# A fitted model's guesses for possibly hypothetical materials (not first-principles results)

Calculations on KGeH₃ (potassium germyl) [Pnma, No. 62] with ML-HSEsol yield a net magnetization of 0.000 μB/atom.

Calculations on PbMn(CO3)F2 [P63/m] with ML-r2SCAN+U shifted to the HSE06 gap yield a refractive index for 589 nm light polarised normal to the c axis of 1.83.